Surrogate-model predictions

When a Cr_i interstitial beside Sc replacing a Hf atom in HfO2 (Pca21) is calculated with ML-predicted HSE06, the fixed-charge binding energy for Sc_Hf(-1) + Cr_i(0) → Sc_Hf–Cr_i(-1) is 0.24 eV.